Properties predicted by machine learning for possibly hypothetical materials (not first-principles results).

[ML-RPBE] La2Co2Si (10-17) surface in No. 166: DFT-RPBE adsorption energy E_ads of H = -0.72 eV